These calculated values have been blurred a little, so none is exact

| Compound | Symmetry | System | Theory | Remark | Result |
|---|---|---|---|---|---|
| 4H-SiC | P63mc | S on C's site next to interstitial F | approximate HSE06 | - | Eb (EF at midgap, energy cost of separating the pair) 1.26 eV |
| low quartz (SiO2) | - | K(i)-Al(Si) complex | approximate HSE06 | - | Eb (neutral pair from neutral constituents, energy cost of separating the pair) 7.36 eV |
| monoclinic Ga2O3 | C2/m | interstitial germanium diffusion, β-phase, +2 charge state | approximate r2SCAN | - | energy barrier for migration along [0 1 0] 0.92 eV |
| Si | - | interstitial iron diffusion, neutral, unpaired electrons: 2 | approximate r2SCAN | - | energy barrier for three-dimensional migration 0.82 eV |
| cubic ordered Si0.5Ge0.5 | F-43m | interstitial calcium diffusion, ordered zinc-blende, +2 charge state | approximate r2SCAN | - | energy barrier for three-dimensional migration 1.23 eV |
| cubic diamond (C) | - | H(i)-V(C) complex | approximate HSE06 | - | Eb ((V(C)-H(i))⁻¹ from V(C)⁻¹ + H(i)⁰, energy cost of separating the pair) 6.13 eV |
| AlN | - | Ti(Al)-Hf(Al) complex | approximate HSE06 | - | trap level Et − Ev (0/-1) 5.58 eV |
| monoclinic HfO2 | - | Mg(Hf)-In(Hf) complex | approximate HSE06 | - | trap level Et − Ev (-1/-3) 2.45 eV |
| GaN | - | F(i)-Sc(Ga) complex | approximate HSE06 | Sc_Ga–F_i(+1) can rearrange into a lower defect; Sc_Ga–F_i can rearrange into a lower defect; the host may rearrange around Sc_Ga–F_i(+1); F_i can rearrange into a lower defect | Eb (EF at the VBM, energy cost of separating the pair) 0.19 eV |
| alpha-Al2O3 | - | Ge(Al) | approximate HSE06 | - | trap level Et − Ev (+1/-1) 5.46 eV |
| monoclinic ZrO2 | - | O(i)-H(i) complex | approximate HSE06 | - | Eb ((H(i)-O(i))⁻³ from H(i)⁻¹ + O(i)⁻², energy cost of separating the pair) -0.31 eV |
| MgO | - | F(O)-B(Mg) complex | approximate HSE06 | B_Mg–F_O can rearrange into a lower defect | trap depth Ec − Et (0/-1) -0.2 eV |
| monoclinic ordered Hf0.5Zr0.5O2 | Pc | Ta(Hf)-Ga(Hf) complex, chemically ordered alloy | approximate HSE06 | - | Eb ((Ga(Hf)-Ta(Hf))⁺¹ from Ga(Hf)⁰ + Ta(Hf)⁺¹, energy cost of separating the pair) 0.1 eV |
| Ge | - | interstitial cobalt diffusion, +1 charge state, unpaired electrons: 2 | approximate HSE06 | The search reached its limit of time before it had tried every likely hop, so a lower path is likelier than usual | energy barrier for three-dimensional migration 0.89 eV |
| cubic ZnS | F-43m | interstitial molybdenum diffusion, zinc-blende, neutral | approximate r2SCAN | At the highest saddle the closed shell isn't the lowest electronic state; If the spin changes on the way, to 4 unpaired electrons, the barrier in r2SCAN could be as low as 0.73 eV; If the spin changes on the way, to 4 unpaired electrons, the barrier in HSE06 could be as low as 0.77 eV; If the spin changes on the way, to 2 unpaired electrons, the barrier in r2SCAN in the smaller cell could be as low as 1.20 eV | energy barrier for three-dimensional migration 2.12 eV |
| alpha-quartz GeO2 | P3121 | V(Ge)-Hf(Ge) complex | approximate HSE06 | v_Ge can rearrange into a lower defect | Eb ((Hf(Ge)-V(Ge))⁰ from Hf(Ge)⁰ + V(Ge)⁰, energy cost of separating the pair) 2.33 eV |
| GaAs | - | V(Ga)-mediated Y(Ga) diffusion, -3 charge state | approximate r2SCAN | - | energy barrier for three-dimensional migration 2.52 eV |